formula & symmetry & functional & effective mass of electrons [m_e] \\
\hline
C$_9$H$_{14}$CdNaN$_3$O$_{10}$ & P-1 & ML-r²SCAN+rVV10 & 11.0 \\
RbH$_2$Cl$_3$ & C2/c & ML-DFT-r2SCAN & 0.45 \\
RbMg4ScTe6 & P21212 & ML-r²SCAN+rVV10 & 1.80 \\
AsBrF & C2/m & ML-DFT-r2SCAN & 0.62 \\
Th2Tl4SnPbS8 & P2/m & ML-r²SCAN+rVV10 & 0.41 \\
SrNdAlGeO$_6$ & P2$_1$/m & ML-DFT-r2SCAN & 0.46 \\
LaTmSe$_3$ & Cmcm & ML-r²SCAN+rVV10 & 0.49 \\
MnPbS2Cl2 & P-1 & ML-r²SCAN+U+rVV10 & 1.48 \\
BaCuP & P2$_1$3 & ML-DFT-r2SCAN & 0.89 \\
Bi$_2$NiZrO$_6$ & Fd-3m & ML-r²SCAN+U & 0.71 \\
C$_{23}$H$_{13}$NO$_2$ & P2$_1$/m & ML-r²SCAN+rVV10 & 4.5 \\
AgH3Hg4N2O & P21/c, monoclinic & ML-r²SCAN+rVV10 & 0.38 \\